Task: estimate the ML-r²SCAN+rVV10 result for amorphous HfO2-Nb2O5-SnO2 (15.6 mol% Nb2O5 and 13.9 mol% SnO2, balance HfO2) (remark: a learned potential made the glass).
Answer: density 7.7 g/cm³